KLi2O8Rb3Ta2 in Cmc2_1, #36
functional: ML-r2SCAN + spin-orbit coupling
SOC-induced conduction-band spin splitting: 0.0 meV